Output of a DFT surrogate for materials that may not exist:

Calculations on ZnCdO2 in No. 115 with ML-r2SCAN+rVV10 yield an electron effective mass m* of 0.126 m0.
With ML-DD-r2SCANH with spin-orbit coupling, we obtain for In3Ga2AgSe2S6 in No. 2 a predicted bandgap energy of 2.24 eV.
Calculations on the (100) Th3Ge2N2 surface in No. 12 with ML-r2SCAN+rVV10 yield an E_surf of 1.38 J m⁻².
Calculations on K3TlF6 in No. 115 with ML-r2SCAN+rVV10 yield an electron effective mass m* of 0.92 m0.
With ML-RPBE, we obtain for the (001) surface of SrGdAgTe3 in Cmcm a RPBE-calculated hydrogen adsorption energy ΔE_H* of 1.06 eV.
Calculations on vacancy-mediated N self-diffusion in Fe12Sn3IrN4 in No. 29 (path: the easiest) with ML-r2SCAN on a learned potential's paths yield a migration energy of 1.98 eV.
Calculations on the F_O defect in TlVO(SeO4)2 in No. 19 (in the growth that favours it most) with ML-r2SCAN with HSE06 band edges (remark: further charges may be stable) yield an E_form (EF at midgap) of 0.09 eV.
With ML-r2SCAN, we obtain for Rb2KAl3F12 in No. 166 an electron effective mass m* of 0.54 m0.
Calculations on PdIr2Sb2 in No. 166 with ML-r2SCAN+rVV10 yield a formation enthalpy of -0.11 eV/atom.
Calculations on the Ta_Zr defect in Hf6Zr5Ge3O28 in No. 36 with ML-r2SCAN with HSE06 band edges (remark: further charges may be stable) yield a trap level Et − Ev (+/0) of 4.48 eV.
Calculations on CaMgLi in No. 62 with ML-r2SCAN yield a modulus of rigidity (G) of 10.9 GPa.
Calculations on the (100) LiCu3Zr surface in No. 63 with ML-RPBE yield a RPBE-calculated oxygen adsorption energy ΔE_O* of -1.95 eV.